Estimated by a model fitted to DFT

Within ML-estimated r2SCAN+rVV10, a NbP(001) [I4₁md]/Sr₄As₂O(001) [I4/mmm] stack (remark: this method failed a lab check: work of separation) is found to have a work of separation of 1.4 J/m².